Properties predicted by machine learning for real and hypothetical materials

We ran ML-r2SCAN on the SrLa4Ge4 (100) surface (I4/m) and found that its surface energy σ is 0.79 J m-2. When XeW2O2F10 (P21/c) is calculated with ML-r²SCAN+rVV10, the elastic shear modulus is 9.0 GPa. We ran ML-r2SCAN on the (121) surface of Ta3Ti11V12Mo9 (Imm2) and found that its vacuum work function is 4.02 eV. When amorphous Si70Al18Ti12 oxynitride with 12% N is calculated with ML-HSE06 (remark: a learned potential made the glass), the predicted band gap (tail states included) is 3.65 eV. We ran ML-RPBE on the TiVB2 (001) surface (Pmma) and found that its N adsorption energy (RPBE) is -2.70 eV. When the interface between crystalline IrTiC2 and HfO2 is calculated with ML-r2SCAN (remark: a learned potential made the glass), the unrelaxed W_ad is 1.87 J m-2. We ran ML-r2SCAN on K2TiGeO5 (P4/nmm) and found that its m_h* is 2.54 mₑ. We ran ML-r2SCAN on the interface between WSi and HfO2, interfacial oxygen 7 nm⁻² (remark: a learned potential made the glass) and found that its unrelaxed W_ad is 2.62 J m-2. When the InAlAs2(001)–TiB interface is calculated with ML-r2SCAN, the interfacial energy σ is 1.18 J m-2. We ran ML-r²SCAN+rVV10 with HSE06 band edges on the CaMg2N2(10-11) (P-3m1)/RuTe2(100) (Pa-3) heterointerface and found that its barrier height for holes going from CaMg2N2 to RuTe2 is 0.59 eV. We ran ML-r2SCAN on a neutral vacant O site (Va_O) in AcLa5Al8Th2O24 (P-4m2) (O-rich conditions) and found that its E_f is 6.63 eV. When the GaN(10-10)–LaB6 interface is calculated with ML-r²SCAN with HSE06 band edges (remark: this method failed a lab check), the electron injection barrier is 0.83 eV. When Sb(0001) (R-3m) on ScVO4(100) (I41/amd) is calculated with ML-r²SCAN+rVV10 with HSE06 band edges (remark: this method failed a lab check), the electron injection barrier is 0.30 eV. When an Au(111)/CaMoO4(001) (scheelite type) stack is calculated with ML-r²SCAN+rVV10 (remark: this method failed a lab check), the work of separation is 0.45 J m-2. When the SrZr0.5Sn0.5O3–K0.5Na0.5Ta0.25Nb0.75O3 heterointerface, (001) orientation, at the in-plane lattice constant of KNbO3 is calculated with an ML model of a dielectric-dependent hybrid + SOC (remark: this method failed a lab check), the barrier height for holes going from SrZr0.5Sn0.5O3 to K0.5Na0.5Ta0.25Nb0.75O3 is -0.64 eV. We ran ML-HSE06 + SOC on CdTe/Cd0.125Mg0.875Te on CdSe0.6875Te0.3125(110) (remark: this method failed a lab check) and found that its barrier height for electrons going from CdTe to Cd0.125Mg0.875Te is 0.81 eV. We ran ML-r2SCAN on the interface between Ir3Ca and ZrO2 (remark: a learned potential made the glass) and found that its unrelaxed W_ad is 2.69 J m-2. We ran ML-r²SCAN and HSE06 on MnRuF6 (Pc) and found that its static dielectric constant κ is 6.23. We ran ML-HSE06 on NaLa7Ni8O16(O2)8 (P1) and found that its predicted bandgap energy is 2.08 eV. We ran ML-r2SCAN on 46.6HfO2-39.8ZrO2-13.6Al2O3 glass (mol%) (remark: a learned potential made the glass) and found that its static dielectric constant is 18.5. When a (10-1) slab of ZnV2O6 (zinc metavanadate) (Cmmm) is calculated with ML-r2SCAN, the valence band maximum below the vacuum level is 7.97 eV. We ran ML-r²SCAN with HSE06's shift on Sb38Se62 glass (remark: a learned potential made the glass; this method failed a lab check) and found that its predicted Tauc optical gap is 1.37 eV. When amorphous Si60Al30Zr10 oxide is calculated with ML-r²SCAN+rVV10 (remark: a learned potential made the glass), the formation energy is -3.07 eV per atom. We ran ML-r²SCAN+U on Co4H6BrClO6 (Cm) and found that its m_h* is 7.8 mₑ.